Estimates, from a fitted model

tetragonal Nd3Mn2B2O3 [I4/mmm] is described by an ML-estimated cell parameter c of 6.1 angstroms.